| formula | method | remark | hole barrier from the first layer into the second [eV] |
|---|---|---|---|
| In$_{0.375}$Al$_{0.5625}$Ga$_{0.0625}$N/AlGaN (6.25% Al) heterojunction, (0001) orientation, at the in-plane lattice constant of GaN | ML-HSE06+SOC | this method failed a lab check | 0.2 |
| Al$_{0.625}$Ga$_{0.375}$As$_{0.75}$Sb$_{0.25}$/InAlAs (43.75% In) heterojunction, (001) orientation, at the in-plane lattice constant of GaP | ML-HSE06+SOC | this method failed a lab check | 0.3 |
| In$_{0.5}$Al$_{0.125}$Ga$_{0.375}$As/SiGe (43.75% Ge) heterojunction, (110) orientation, at the in-plane lattice constant of InP | ML-HSE06+SOC | this method failed a lab check | -0.4 |
| AlAs0.8125Sb0.1875/In0.9375Ga0.0625P on GaAs0.375Sb0.625(001) | ML-HSE06+SOC | this method failed a lab check | 0.2 |
| InAlP (68.75% In)/GaP heterojunction, (001) orientation, at the in-plane lattice constant of InP | ML-HSE06+SOC | this method failed a lab check | -0.5 |
| InP$_{0.0625}$N$_{0.9375}$/GaAsSb (81.25% Sb) heterojunction, (001) orientation, at the in-plane lattice constant of AlAs$_{0.0625}$Sb$_{0.9375}$ | ML-HSE06+SOC | this method failed a lab check | -0.7 |
| AlAsP (12.5% P)/GaAsP (12.5% P) heterojunction, (001) orientation, at the in-plane lattice constant of GaAs | ML-HSE06+SOC | this method failed a lab check | -0.6 |
| In$_{0.5}$Ga$_{0.5}$As$_{0.5}$P$_{0.5}$/AlGaAs (93.75% Al) heterojunction, (001) orientation, at the in-plane lattice constant of GaAs | ML-HSE06+SOC | this method failed a lab check | 0.4 |
| In$_{0.125}$Al$_{0.6875}$Ga$_{0.1875}$N/AlGaN (56.25% Al) heterojunction, (0001) orientation, at the in-plane lattice constant of AlN | ML-HSE06+SOC | this method failed a lab check | 0.2 |
| SiSn (31.25% Sn)/In$_{0.4375}$Al$_{0.5625}$As$_{0.1875}$P$_{0.8125}$ heterojunction, (001) orientation, at the in-plane lattice constant of Si$_{0.75}$Ge$_{0.25}$ | ML-HSE06+SOC | this method failed a lab check | 1.0 |
| GaAs/InAlAs (37.5% In) heterojunction, (001) orientation, at the in-plane lattice constant of GaAs | ML-HSE06+SOC | this method failed a lab check | 0.2 |
| InGaAs (12.5% In)/InGaP (50% In) heterojunction, (001) orientation, at the in-plane lattice constant of GaP | ML-HSE06+SOC | this method failed a lab check | 0.6 |
| In0.5Ga0.5Sb/In0.5Ga0.5As0.8125P0.1875 on InAs0.3125Sb0.6875(110) | ML-HSE06+SOC | this method failed a lab check | 0.2 |
| AlAs/GaP heterojunction, (001) orientation, at the in-plane lattice constant of In$_{0.375}$Ga$_{0.625}$P | ML-HSE06+SOC | this method failed a lab check | -0.2 |
| InGaSb (18.75% In)/Al$_{0.625}$Ga$_{0.375}$As$_{0.4375}$Sb$_{0.5625}$ heterojunction, (001) orientation, at the in-plane lattice constant of InAs | ML-HSE06+SOC | this method failed a lab check | 0.5 |
| Hg0.6875Cd0.3125Te/Hg0.5Mg0.5Se on ZnTe(110) | ML-HSE06+SOC | this method failed a lab check | 1.3 |
| AlAsP (56.25% P)/Zn$_{0.125}$Cd$_{0.25}$Mg$_{0.625}$S heterojunction, (001) orientation, at the in-plane lattice constant of GaAs | ML-HSE06+SOC | this method failed a lab check | 1.5 |
| In0.4375Ga0.5625As0.625P0.375/ZnS0.25Se0.4375Te0.3125 on In0.1875Ga0.8125As(110) | ML-HSE06+SOC | this method failed a lab check | 0.4 |
| InGaAs (75% In)/In$_{0.5}$Al$_{0.5}$As$_{0.4375}$P$_{0.5625}$ heterojunction, (110) orientation, at the in-plane lattice constant of InP | ML-HSE06+SOC | this method failed a lab check | 0.5 |
| In0.5625Ga0.4375P/GaAs0.9375Sb0.0625 on Al0.8125Ga0.1875As(001) | ML-HSE06+SOC | this method failed a lab check | -0.6 |
| Al$_{0.1875}$Ga$_{0.8125}$As$_{0.8125}$P$_{0.1875}$/SiGe (31.25% Ge) heterojunction, (001) orientation, at the in-plane lattice constant of GaAs | ML-HSE06+SOC | this method failed a lab check | -0.2 |
| Si0.8125Ge0.1875/Al0.75Ga0.25As on Si0.75Ge0.25(001) | ML-HSE06+SOC | this method failed a lab check | 0.1 |
| AlAs/In$_{0.1875}$Al$_{0.8125}$As$_{0.875}$P$_{0.125}$ heterojunction, (001) orientation, at the in-plane lattice constant of GaAs$_{0.5625}$P$_{0.4375}$ | ML-HSE06+SOC | this method failed a lab check | -0.1 |
| Si/In0.875Al0.125As on Si0.25Ge0.75(110) | ML-HSE06+SOC | this method failed a lab check | -0.5 |